ML-DFT-r2SCAN gives YCaAgAu in F-43m a predicted electronic band gap of 0.00 eV. ML-DFT-r2SCAN gives Ag5TeSe4 in P-1 a predicted electronic band gap of 0.00 eV. ML-DFT-r2SCAN predicts that AuBaLuS3 in P1 has a predicted electronic band gap of 1.62 eV. ML-DFT-r2SCAN gives ReO3-type HfCaF$_{6}$ a predicted electronic band gap of 7.71 eV. ML-DFT-r2SCAN gives Bi$_{2}$UN in Imm2 a predicted electronic band gap of 0.00 eV. ML-DFT-r2SCAN gives Al$_{3}$MnLa$_{2}$ in R-3m a predicted electronic band gap of 0.00 eV. ML-r2SCAN+rVV10 predicts that CsRbNa2S2 in P4mm has a predicted electronic band gap of 2.95 eV. ML-revTPSS predicts that Al$_{5}$Ni$_{2}$Zr in I4/mmm has a predicted electronic band gap of 0.00 eV.